TlFeCuRu2Pt5 (I-4m2); ML-r2SCAN; reflection dip wavelength λ_dip 586 nm